cubic BaRa<sub>3</sub>AgPo<sub>3</sub>H<sub>6</sub>Rh (F-43m), 300 K | ML-DFT (r2SCAN) | lattice thermal conductivity κ<sub>l</sub> in the absence of isotopic disorder: 0.93 W/mK
tetragonal La<sub>2</sub>CoCu<sub>3</sub>Pt<sub>4</sub> (P-4m2) | ML-DFT (r2SCAN) | estimated energy gap: 0.00 eV
orthorhombic Ag<sub>2</sub>GeS<sub>3</sub> (Cmc2<sub>1</sub>), Cr at the Ge position | ML-r2SCAN with HSE06 band edges (remark: further charges may be stable) | (+/0) CTL above the VBM: 0.21 eV
orthorhombic CuCoGeS<sub>4</sub> (Imma), neutral S vacancy defect, at the S-rich extreme | ML-r2SCAN+rVV10 | energy of formation: 2.34 eV
Ir3Ag on amorphous Al2O3 with 4.5 O/nm² between them | ML-DFT (r2SCAN) (remark: a learned potential made the glass; this method failed a lab check) | effective metal work function: 5.67 eV
P-3m1 PtTe2(0001) on P21/m Zn3Mo2O9(001) | ML-r2SCAN+rVV10 with HSE06 band edges (remark: this method failed a lab check) | Schottky barrier to the conduction band: 1.84 eV
monoclinic Mn<sub>3</sub>Zn<sub>6</sub>Ir<sub>5</sub>Rh<sub>10</sub> (Cm) | ML-DFT (r2SCAN) | ħω_p: 2.65 eV
Ho on a 4H-SiC(000-1) substrate | ML-DFT (r2SCAN) | interfacial energy: 0.79 J/m²
cubic InP(100) with a monoclinic ZnAs<sub>2</sub>(100) overlayer | ML-r2SCAN+rVV10 with HSE06 band edges | VBO (film − the substrate): 0.44 eV
cubic BaF<sub>2</sub>(111) with a cubic FeSi(100) overlayer | ML-r2SCAN+rVV10 with HSE06 band edges | VBO (film − the substrate): 5.19 eV
monoclinic SrTaF<sub>7</sub> (P2<sub>1</sub>/m), O at the F position | ML-r2SCAN with HSE06 band edges (remark: further charges may be stable) | (+/0) CTL above the VBM: 1.69 eV
tetragonal CuAl<sub>2</sub>(211)/tetragonal CuBSe<sub>2</sub>(103) | ML-r2SCAN+rVV10 with HSE06 band edges (remark: this method failed a lab check) | Schottky barrier to the conduction band: 1.50 eV
GeSe (P41212), (001) surface | ML-r2SCAN+rVV10 | IP: 4.96 eV
tetragonal Mn<sub>6</sub>Cr<sub>3</sub>Pt<sub>3</sub>N<sub>5</sub> (I-4m2) | ML-hybrid DFT (HSE06) | estimated energy gap: 0.00 eV
tetragonal BaTe<sub>2</sub> (I4/mcm) | ML-DFT (r2SCAN) | electronic contribution to the dielectric constant from r2SCAN: 7.37
β-Al0.5In0.5GaO3/β-Al0.25Ga1.75O3 on β-Al0.25Ga1.75O3(−201) | an ML model of a dielectric-dependent hybrid + spin-orbit coupling (remark: this method failed a lab check) | VBO (first layer − the second layer): 0.44 eV
orthorhombic AlAsO<sub>4</sub> (C222<sub>1</sub>) | ML-r2SCANh (remark: without LO-TO splitting) | highest-frequency Γ mode without LO–TO splitting: 1048 cm-1
a-SrO-SiO<sub>2</sub> (molar ratio 65:35) | ML-DFT (r2SCAN) (remark: a learned potential made the glass) | estimated band gap (tail states included): 3.85 eV
tetragonal ordered ZnSe<sub>0.75</sub>S<sub>0.25</sub> (0 0 1) (I-42m) | ML-DFT (r2SCAN) | IP: 5.77 eV
RbBaPS4 (Pnma), (100) surface, from the bulk band edges | ML-hybrid DFT (HSE06) | IP: 5.25 eV
hexagonal SrZn(CO<sub>3</sub>)F<sub>2</sub> (P6<sub>3</sub>/m) | ML-DFT (r2SCAN) | estimated energy gap: 5.76 eV
hexagonal LaSn<sub>6</sub> (P6/mmm) | ML-DFT (r2SCAN) | bulk resistivity at room temperature: 33.5 μΩ·cm
orthorhombic Al<sub>5</sub>Si<sub>4</sub>C<sub>4</sub>N<sub>5</sub> (Cmc2<sub>1</sub>) | ML-r2SCAN+rVV10 | hole effective mass: 1.15 m_e
orthorhombic W<sub>2</sub>CrAl (1 1 4) (Immm) | ML-DFT (r2SCAN) | E<sub>vac</sub> − E<sub>F</sub>: 4.53 eV
TiC on a c-BN(110) substrate | ML-r2SCAN with HSE06 band edges (remark: this method failed a lab check) | Schottky barrier to the conduction band: 3.31 eV
hexagonal CoYPt<sub>6</sub>Ca<sub>2</sub>B<sub>2</sub> (P6/mmm) | ML-DFT (r2SCAN) | E<sub>f</sub>: -0.89 eV atom⁻¹
tetragonal ordered Ta<sub>0.25</sub>Nb<sub>0.75</sub>Ru (1 0 4) (P4/mmm) | ML-DFT (r2SCAN) | E<sub>vac</sub> − E<sub>F</sub>: 4.50 eV
Al2SbAs (I-42d), Y on Al's site, in the growth that favours it most | ML-r2SCAN+rVV10 with HSE06 band edges (remark: further charges may be stable) | E<sub>form</sub> (E<sub>F</sub> at midgap): 2.07 eV
orthorhombic ZrRh<sub>6</sub>Al<sub>5</sub> (Cmmm) | ML-DFT (r2SCAN) | ħω_p: 3.84 eV
rhombohedral CaZr<sub>3</sub> (0001) (R-3m) | ML-RPBE | O adsorption energy (RPBE): -2.67 eV
orthorhombic Zr<sub>4</sub>Ni<sub>3</sub>Ir (Pmm2) | ML-DFT (r2SCAN) | E<sub>f</sub>: -0.58 eV atom⁻¹
hexagonal IrPtZn<sub>4</sub>Ge<sub>2</sub> (P-6m2) | ML-DFT (r2SCAN) | estimated energy gap: 0.00 eV